Estimated by a model fitted to DFT

formula, functional, remark, result
PtSb(10-10) (P63/mmc)/SnSe2(0001) (P-3m1) stack, ML-r2SCAN+rVV10, this method failed a lab check: work of separation, separation work 0.3 J/m²
Re-ended ReB2(0001) covered by Fe(110), ML-r2SCAN+rVV10, "this method has passed no lab check, and failed one on pairs that react", ideal work of separation (W_sep) 5.4 J/m²
Pt2Si3(0001) (P63/mmc)/TiGe2(001) (Fddd) stack, ML-r2SCAN+rVV10, -, separation work 2.6 J/m²
YVO4(100) (I41/amd)/Ca2GeO4(101) (Pnma) stack, ML-r2SCAN+rVV10, -, separation work 1.2 J/m²
W5Si3(100) (I4/mcm)/SiO2(001) (P41212) stack, ML-r2SCAN+rVV10, this method failed a lab check: work of separation, separation work 2.4 J/m²
MoP(10-10) (P-6m2)/CuInTe2(001) (I-42d) stack, ML-r2SCAN+rVV10, this method failed a lab check: work of separation, separation work 1 J/m²
LiBr(110) (Fm-3m)/K2SnCl6(110) (Fm-3m) stack, ML-r2SCAN+rVV10, -, separation work 0.2 J/m²
Pnma ZrPtGe(100) on Pnnm Pd2B(010), ML-r2SCAN+rVV10, -, separation work 3.7 J/m²
ThO2(110) (Fm-3m)/SrAgP(10-10) (P63/mmc) stack, ML-r2SCAN+rVV10, -, separation work 0.7 J/m²
Im-3m W(110) on P21/c La2Si2O7(001), ML-r2SCAN+rVV10, this method failed a lab check: work of separation, separation work 1.4 J/m²
MnAl(001) (P4/mmm)/La2O2S(01-11) (P-3m1) stack, ML-r2SCAN+rVV10, this method failed a lab check: work of separation, separation work 1.2 J/m²
P63/mmc Ti(10-11) on Fdd2 Y3Ge5(001), ML-r2SCAN+rVV10, -, separation work 3.4 J/m²
Cu(111) on KBr(001) (rock salt structure), ML-r2SCAN+rVV10, this method failed a lab check: a work of adhesion's change between two substrates, ideal work of separation (W_sep) 0.4 J/m²
SrMoO4(112) covered by V(110), ML-r2SCAN+rVV10, this method failed a lab check: a work of adhesion's change between two substrates, ideal work of separation (W_sep) 2.2 J/m²
K3AuO(110) (Pm-3m)/Sr2SnS4(010) (Ama2) stack, ML-r2SCAN+rVV10, -, separation work 1 J/m²
α-cristobalite-structured SiO2(101) covered by Pb(001), ML-r2SCAN+rVV10, this method failed a lab check: a work of adhesion's change between two substrates, ideal work of separation (W_sep) 0.2 J/m²
TiC(100) (Fm-3m)/SiO2(001) (I-42d) stack, ML-r2SCAN+rVV10, this method failed a lab check: work of separation, separation work 1.7 J/m²
Pm-3m LaCd(100) on Fd-3m LaRh2(111), ML-r2SCAN+rVV10, -, separation work 2.8 J/m²
CaCO3(10−14) covered by CuZn(110), ML-r2SCAN+rVV10, this method failed a lab check: a work of adhesion's change between two substrates, ideal work of separation (W_sep) 0.6 J/m²
NbAu2(11-20) (P6/mmm)/NaF(100) (Fm-3m) stack, ML-r2SCAN+rVV10, this method failed a lab check: work of separation, separation work 0.7 J/m²
Nb2Se(001) (C2/m)/TiSi2(001) (Cmcm) stack, ML-r2SCAN+rVV10, -, separation work 2 J/m²
CdSe(11-20) (P63mc)/NdN(100) (Fm-3m) stack, ML-r2SCAN+rVV10, -, separation work 0.7 J/m²
W(110) (Im-3m)/Ti2N(210) (P42/mnm) stack, ML-r2SCAN+rVV10, -, separation work 4.5 J/m²
Pd7Se4(010) (P21212)/LaSe(100) (Fm-3m) stack, ML-r2SCAN+rVV10, -, separation work 2.3 J/m²
BeO(11-20) (P63mc)/GaF3(0001) (R-3c) stack, ML-r2SCAN+rVV10, -, separation work 0.8 J/m²
Pd7Se2(10-1) (P21/c)/GeS(001) (Pnma) stack, ML-r2SCAN+rVV10, this method failed a lab check: work of separation, separation work 1.4 J/m²
Fm-3m Co2FeAl(111) on Fm-3m NiSi2(111), ML-r2SCAN+rVV10, -, separation work 5 J/m²
MgB2(10-10) (P6/mmm)/Li(110) (Im-3m) stack, ML-r2SCAN+rVV10, -, separation work 3 J/m²
Nb3Au(110) (Pm-3n)/KAlF4(001) (P4/mbm) stack, ML-r2SCAN+rVV10, this method failed a lab check: work of separation, separation work 0.4 J/m²
Li(100) (Im-3m)/LaRh2(110) (Fd-3m) stack, ML-r2SCAN+rVV10, -, separation work 2.1 J/m²
Ag(111) (Fm-3m)/Cu3Al(021) (Pmmn) stack, ML-r2SCAN+rVV10, -, separation work 2.5 J/m²
Ge2As2Te5(0001) (P-3m1)/CaZn2P2(0001) (P-3m1) stack, ML-r2SCAN+rVV10, -, separation work 0.5 J/m²